Rough figures, taken from calculations and perturbed at random

[approximate HSE06] m-hafnium oxide, nearest-neighbor In_{Hf}–Li_{i} pair: transition level above valence band (+1/0) = 0.49 eV
[approximate HSE06] α-quartz silica [P3_221], C_{O} center: transition level above valence band (+2/0) = 1.9 eV
[approximate HSE06] monoclinic zirconia, nearest-neighbor Mg_{Zr}–Sr_{Zr} pair (remark: the host may rearrange around Mg_Zr–Sr_Zr(0); the host may rearrange around Mg_Zr–Sr_Zr(-2)): transition level above valence band (0/-2) = 0.78 eV
[approximate HSE06] gallium antimonide-I, nearest-neighbor Te_{Sb}–Va_{Sb} pair (remark: Te_Sb–v_Sb(0) can rearrange into a lower defect; the host may rearrange around Te_Sb–v_Sb(0); Te_Sb–v_Sb can rearrange into a lower defect): transition level above valence band (0/-2) = 0.7 eV
[approximate HSE06] ordered Hf0.5Zr0.5O2 [Pc], nearest-neighbor Ta_{Hf}–H_{i} pair, atomically ordered alloy (remark: some electrons of Ta_Hf–H_i(-5) may be the host's own; Ta_Hf–H_i(-5) may not be converged; some electrons of Ta_Hf–H_i(-6) may be the host's own; Ta_Hf–H_i(-6) may not be converged; the host may rearrange around Ta_Hf–H_i(-6)): transition level above valence band (-5/-6) = 5.57 eV
[approximate HSE06] 2H-MoS2 [P63/mmc], C on S's site next to W on Mo's site (remark: at or just beyond a band edge in HSE06): transition level above valence band (-1/-2) = 1.33 eV
[approximate HSE06] 4H-silicon carbide, nearest-neighbor Ga_{Si}–O_{i} pair: transition level above valence band (0/-1) = 1.33 eV
[approximate HSE06] α-quartz germanium dioxide, nearest-neighbor F_{O}–Va_{O} pair: transition level above valence band (+1/-1) = 3.48 eV
[approximate HSE06] β-gallium oxide [C2/m], nearest-neighbor S_{O}–Ga_{i} pair (remark: S_O–Ga_i(+7) may not be converged; S_O–Ga_i(+5) may not be converged): transition level above valence band (+7/+5) = 0.84 eV
[approximate HSE06] h-boron nitride, nearest-neighbor Al_{B}–C_{N} pair: transition level above valence band (+1/0) = 0.91 eV
[approximate HSE06] carbon (C) [Fd-3m], nearest-neighbor As_{C}–As_{C} pair (remark: As_C–As_C(0) has rearranged away from the named sites; the host may rearrange around As_C–As_C(0); As_C–As_C(0) may not be converged; As_C–As_C(-1) has rearranged away from the named sites; the host may rearrange around As_C–As_C(-1); As_C–As_C(-1) may not be converged): transition level above valence band (0/-1) = 3.94 eV
[approximate HSE06] wurtzite aluminum nitride, nearest-neighbor B_{Al}–Mg_{Al} pair: transition level above valence band (0/-1) = 1.44 eV
[approximate HSE06] alpha-alumina [R-3c], nearest-neighbor La_{Al}–Zn_{Al} pair: transition level above valence band (0/-1) = 1.1 eV
[approximate HSE06] hafnium silicate (HfSiO4) [I4_1/amd], nearest-neighbor Ti_{Hf}–Va_{O} pair: transition level above valence band (0/-1) = 4.65 eV
[approximate HSE06] 2H-tungsten disulfide, nearest-neighbor Mo_{W}–H_{i} pair: transition level above valence band (0/-1) = 1.23 eV
[approximate HSE06] zinc-blende GaAs [F-43m], Be on Ga's site next to Ga on As's site: transition level above valence band (+1/0) = -0.13 eV